compound	symmetry	functional	predicted band gap [eV]
Mg6Si5Ge3MoN16	P-3m1	ML-HSE	1.57
ordered SrZr0.2Ti0.8O3	Cmm2	ML-GW (G0W0@r²SCAN)	3.82